Predictions of a model fitted to DFT for known or invented materials (not calculations).

Formula	Symmetry	Functional	Lowest bulk plasmon energy [eV]
LaYZnAg	P4mm	ML-r²SCAN	11.5
HfMg<sub>16</sub>Sc<sub>7</sub>Al<sub>48</sub>	P6/mmm	ML-r²SCAN	14.4